Estimates for ideal, clean interfaces

At the ML-predicted r²SCAN+rVV10 level, tetragonal TiAl(110) grown on L12 NbIr3(100) shows a work of separation of 6.55 J/m². According to ML-predicted r²SCAN+rVV10, tetragonal Nb4O5(100) grown on cubic TiRu(100) has a work of separation of 4.04 J/m². According to ML-predicted r²SCAN+rVV10, Pm-3m NbIr3(100) on Pm-3m ScPt(110) has a work of separation of 4.22 J/m². According to ML-predicted r²SCAN+rVV10, cubic TaC(100) grown on tetragonal Bi2O2Te(101) (remark: this method failed a lab check: work of separation) has a work of separation of 0.75 J/m².